## amorphous As13Ge6Si8Te73
ML-hybrid DFT (HSE06) results
remark: a learned potential made the glass
estimated electronic band gap ignoring tail states: 1.35 eV